All results below come from a machine-learned surrogate that estimates what the named method would give; none is a calculation or measurement. Some random noise has been added.

The interface segregation energy (referenced to the dopant inside the semiconductor, negative if the best interface site attracts it) that ML-predicted r2SCAN assigns to the H interstitial placed at the Mo-on-Si(110) interface (remark: an idealized interface) is about -1.2 eV.
For a system consisting of interstitial F at the Si(001) face beneath a layer of amorphous Al2Mg2O5 (remark: an idealized interface; a learned potential made the glass), the ML-predicted r2SCAN segregation energy is -2.5 eV.
For the Nb_i defect in the interfacial region of Yb (fcc)/Si(110) (remark: an idealized interface), ML-predicted r2SCAN gives the dopant segregation energy (best interface site relative to the semiconductor interior, negative if the interface is preferred) as -1.5 eV.
Property: segregation energy (final minus initial energy as the dopant leaves the semiconductor interior for the best interface site); system: a single Pd interstitial at the interface of ScGe on Si(110) (remark: an idealized interface); ML-predicted r2SCAN value: -2.40 eV.
The ML-predicted r2SCAN result for the segregation energy (dopant energy at the best interface site minus that inside the semiconductor) of the Fe_i defect at the interface between Pt3In and Si(001) (remark: an idealized interface) is -1.1 eV.
The ML-predicted r2SCAN prediction for the dopant segregation energy (best interface site relative to the semiconductor interior, negative if the interface is preferred) of an interstitial Pd atom at the plane of contact between La (fcc) and Si(001) (remark: an idealized interface) is -1.4 eV.
ML-predicted r2SCAN dopant segregation energy (best interface site relative to the semiconductor interior, negative if the interface is preferred) for Ga occupying one Si site at the junction of Cu and Si(110) (remark: an idealized interface): about -0.7 eV.
The interfacial segregation energy obtained with ML-predicted r2SCAN for an interface between TiB and Si(110) containing Sb on a host lattice site (remark: an idealized interface) is -0.86 eV.
Density functional theory with ML-predicted r2SCAN puts the bulk-to-interface transfer energy (dopant energy at the best interface site minus that in the semiconductor) for the Nb3Pt/Si(110) heterointerface hosting the Ge-on-Si substitution (remark: an idealized interface) at 0.0 eV.
ML-predicted r2SCAN predicts the interface segregation energy (lowest-energy interface site minus semiconductor bulk site) for Bi on a host lattice site at the Si(001) face beneath a layer of Ti3Cu4 (remark: an idealized interface) to be -1.14 eV.
Checked the ML-predicted r2SCAN interfacial segregation energy for an interface between ScPd2Ga (relaxed from COD 1523491) and Si(001) containing C occupying one Si site (remark: an idealized interface) and got about -0.7 eV.
For the Se_Si substitutional defect at the interface of WGe2 on Si(001) (remark: an idealized interface), the ML-predicted r2SCAN interfacial segregation energy is -1.83 eV.
The short answer is that the ML-predicted r2SCAN interfacial segregation energy for the Cr_i defect at the interface that Si(001) forms with LaC2 (remark: an idealized interface) is -1.4 eV.
Going by ML-predicted r2SCAN, the segregation energy (best interface site versus semiconductor bulk, negative values favour pile-up) for the Ti_i defect at the interface of SiGe(110) with an overlayer of Lu (hcp) (remark: an idealized interface) should be -2.25 eV.
Checked the ML-predicted r2SCAN dopant segregation energy (positive if the dopant prefers the semiconductor interior to every interface site) for an extra Hf atom between lattice sites at the interface of Al on Si(001) (remark: an idealized interface) and got about -2.60 eV.
For the segregation energy (energy change on moving the dopant from inside the semiconductor to its most stable interface site) of an extra Al atom between lattice sites at the boundary between Si(110) and a film of Cd (remark: an idealized interface), ML-predicted r2SCAN yields -2.1 eV.
Applied to one Cl atom in an interstitial position at an interface site in the Sb/Si(111) stack (remark: an idealized interface), ML-predicted r2SCAN gives the dopant segregation energy (positive if the dopant prefers the semiconductor interior to every interface site) as -5.0 eV.
